| compound | symmetry | functional | remark | result |
|---|---|---|---|---|
| ZnO(0001)–YB12 interface | - | ML-DFT (r2SCAN) | - | interfacial energy σ -2.03 J/m^2 |
| CuInO2 (copper indium oxide) | R-3m | ML-DFT (r2SCAN) | - | static dielectric constant 8.4 |
| Al3Sc(111) bonded to NbSi2(11−21) | - | ML-r2SCAN+rVV10 | this method failed a lab check | work of separation W_sep 2.72 J/m^2 |
| ZnCuP2O7 | P21/c | ML-r2SCAN+U | - | mh* 10.0 mₑ |